ML estimates for known or invented materials (not simulated directly):

La3Nb9Cu9Ni2 (space group No. 19) | ML-r²SCAN+rVV10 | cohesive energy 5.30 eV/atom
Na2PtS3 (space group No. 70), 300 K | ML-r2SCAN | 90% thermal conductivity accumulation frequency 121 cm⁻¹
Ba4Sn3F14 (space group No. 189) | ML-r2SCAN | largest energy harvesting figure of merit e_31,f²/ε 3.07 GPa
P4O3S6 (space group No. 11) | ML-r²SCAN shifted to the HSE06 gap+SOC | birefringence value (Δn) at λ = 589 nm 0.172
Si2Ni3Ru3 (space group No. 166) | ML-r2SCAN | interconnect figure of merit ρλ 11.6 ×10⁻¹⁶ Ω m²
C6H10CuN2O6S (space group No. 2) | ML-r²SCAN+rVV10 shifted to the HSE06 gap | linear absorption coefficient (direct transitions, 589 nm) 0.0 per μm
HfCuAg (space group No. 129) | ML-r2SCAN | L* (CIELAB colour) 79.0
Y2MgNiO6 (space group No. 14) | ML-r²SCAN+U shifted to the HSE06 gap | estimated E_onset − E_g 0.131 eV